Surrogate-model predictions

Q: What does ML-HSE give for Lu migration by the interstitial mechanism in ZrO2 (P21/c) (monoclinic, charge +3)?
A: The migration barrier is 2.32 eV.

Q: What does surrogate HSE give for Mo migration by the interstitial mechanism in Ga2O3 (C2/m) (β-phase, charge +3)?
A: The migration barrier is 1.34 eV.